Surrogate-model predictions

* I4/mmm TiAl3(112) on Pna21 LiB3O5(210): surrogate r²SCAN+rVV10 (remark: this method failed a lab check: work of separation) interfacial work of separation 0.97 J m-2
* orthorhombic V₃B₄ (001)/face-centered cubic Au (111) interface: surrogate r²SCAN+rVV10 interfacial work of separation 3.51 J m-2
* Hf (0001) in contact with SiC (101̄0) (4H type): surrogate r²SCAN+rVV10 (remark: this method failed its lab check) interfacial work of separation 4.21 J m-2
* face-centered cubic Ni (100)/tetragonal Cu₂CdSnS₄ (001) interface: surrogate r²SCAN+rVV10 (remark: this method failed a lab check: work of separation) interfacial work of separation 2.51 J m-2